The following values are all machine-learning estimates of the named functional's results, rather than calculations or measurements. Some random noise has been added.

If you need the binding energy (positive = bound) for neutral pair from neutral constituents for H on the O site paired with interstitial C in rutile TiO2 (P42/mnm), estimated HSE06 gives -0.4 eV.
The predicted complex binding energy for neutral pair from neutral constituents (positive if bound) for the bismuth-vacancy pair (Bi(Zr)–v(Zr)) in monoclinic zirconia, using estimated HSE06, is 3.1 eV.
The predicted pairing energy (neutral defects, positive means attraction) for a pair made of a N interstitial defect and Zn replacing Sc in C-type Sc₂O₃, using estimated HSE06, is 1.1 eV.
Density functional theory with estimated HSE06 puts the binding energy (neutral defects, > 0 is attractive) for Si_O–Si_O in bixbyite indium sesquioxide (Ia-3) at 0.60 eV.
The association energy (energy released on pairing, with all species neutral) that estimated HSE06 assigns to a complex of Hf at a site normally held by Mo and the Si_S substitutional defect at nearest-neighbour separation in 1L-MoS2 is 0.7 eV.
Density functional theory with estimated HSE06 puts the binding energy (positive if they attract) (between neutral defects) for the N_C-Br_C associate in zinc-blende SiC at 1.33 eV.
Q: What is the estimated HSE06 binding energy (positive if they attract) (between neutral defects) for Si on F's site next to interstitial Ag in CaF2 (Fm-3m)? A: 4.2 eV.
Estimated HSE06 | La on Sn's site next to interstitial C in rutile SnO2 (P42/mnm) | binding energy (positive if they attract) (between neutral defects) | about 2.3 eV
According to estimated HSE06, the complex binding energy (isolated defects minus complex) for neutral defects for the silver–oxygen complex (Ag$_{Si}$–O$_{i}$) in tetragonal ZrSiO$_{4}$ (I4$_{1}$/amd) equals about 0.6 eV.
The estimated HSE06 value of the complex binding energy (isolated defects minus complex) for neutral pair from neutral constituents for Al on W's site next to Cl on Se's site in 2H-WSe2 (P63/mmc) is about 2.0 eV.
If estimated HSE06 is used for one C atom adsorbed on the sheet next to a single Nb atom replacing Mo in 1L-MoSe2 (remark: all defects neutral), the resulting pairwise binding energy is about 0.9 eV.
The binding energy (positive if they attract) (between neutral defects) obtained with estimated HSE06 for a Ru-for-Zn substitution complexed with a Ge-for-Zn substitution in ZnO is about 0.6 eV.
In this work, the binding energy of the complex (isolated defects minus complex) for neutral pair from neutral constituents for a defect pair of a Sb atom occupying an O lattice site and a Pd interstitial defect (Sb_O–Pd_i) in ceria (CeO2) (Fm-3m, cubic) at the estimated HSE06 level is about 3.39 eV.
The binding energy (positive if they attract) (between neutral defects) that estimated HSE06 assigns to a complex of bismuth replacing titanium and the oxygen vacancy (Bi_Ti–V_O) in rutile (titanium dioxide) is 1.9 eV.
Note on the (As_F + F_i) complex in fluorite calcium difluoride: binding energy Eb (energy released on pairing) for neutral pair from neutral constituents with estimated HSE06 is about 2.96 eV.
The estimated HSE06 result for the pair binding energy (isolated defects minus complex) for neutral pair from neutral constituents of Be on Ga's site next to interstitial F in zinc-blende GaAs (F-43m) is 1.0 eV.
For the pair binding energy (energy released on pairing) for neutral defects for the Hfᵢ–Cuᵢ complex in rutile GeO₂ (P4₂/mnm, tetragonal), the estimated HSE06 value is -0.4 eV.
The table lists the estimated HSE06 binding energy (positive if they attract) (between neutral defects) for F_i-F_O in zinc(II) oxide as 2.9 eV.
